Output of a DFT surrogate for materials that may not exist (not calculations):

compound & space group & method & conduction-band effective mass [m₀] \\
\hline
HgCd$_3$Sb$_2$Br$_2$ & P2/m & ML-r2SCAN+rVV10 & 0.157 \\
RbNpTiO5 & C2/c & ML-r2SCAN & 4.3 \\
BaPtO2 & Cmcm & ML-r2SCAN+rVV10 & 1.09 \\
Li$_2$PbVO$_5$ & P4/nmm & ML-r2SCAN+U & 1.78 \\